ML estimates for real and hypothetical materials (not first-principles results)

YPd3/InP (110) stack; ML-r2SCAN with HSE06 band edges (remark: this method failed a lab check); n-type Schottky barrier height 0.33 eV